Estimates, from a fitted model

# ML-estimated energy gap [eV]
KZn2GaTe4: 1.6
CuGaS1.49Se0.51: 2.3
NH4ZnBr3: 4.9
BaNdAgTe3: 1.5
SmTiNbO6 (space group Pnma): 3.5
Gd3MgI2Cl9: 4.7
KSbTe2: 0.50
Rb2Nd2Ti3O10: 3.4